Estimates, from a fitted model

# ML-estimated band gap [electron volts]; ML-estimated θ_D [K]; ML-estimated melting point [kelvins]
Na₄AsPd₂Se₄F₂₁ 2.65 233 605
Cs2I4.5SnCl1.5 1.59 103 703
CeAgSe₄ (P4/nbm, #125) 1.12 205 1170
Cd₃Bi₂(SeBr₄)₂ 2.47 142 749
CeP2 0.59 344 1757
BiS₀.₅Se₀.₅I 1.36 131 800
Tl9Gd0.9Sm0.1Te6 (I4/m) 0.54 123 951
Na₃Ca₃Sb₄In 0.98 223 1178
SmYTl2Te2S2 1.39 182 1472
S₆SbP₂Au 1.82 200 792
Cd₀.₁Ga₀.₈Sb₀.₉Te₀.₂ 0.69 234 904
RbH₂(BrO₃)₃ 5.15 228 465
DyNiBi₀.₂₂Sb₀.₇₈ 0.13 298 1752
GaP₀.₆₉Sb₀.₃₁ 1.70 370 1291
Cs2BaCu2S4 1.42 196 1106
AgCdAsSe₃ 1.57 167 800
SrZnS₀.₄Se₀.₆O 2.96 297 1596
Li0.9Gd0.1AlB14 1.47 1150 2076
TaZnNO₂ 2.77 421 1705
YbMn₂Te₂ 0.98 186 1452
HgBi3Rh3BrCl19 1.84 156 644
Ag₂HgGeTeS₃ 1.35 175 986
RbErTe₂ 2.41 175 1579
Ag₃SI₀.₃Br₀.₇ 1.04 140 900
NbBi0.9Er0.1O4 3.24 338 1427
TiFe₀.₀₂Co₀.₉₈Sb 0.97 414 1733
RbTbAs₄O₁₂ 4.51 347 1294
PbTlCl₃ 3.49 133 631
FeI₃ (iron(III) iodide) 2.65 120 619
Ti₂S₂Rh₂O₅ 0.94 450 1661
Cs₃SnAs₃Se₉ 1.50 141 753
FeO₉N₃ 3.02 281 503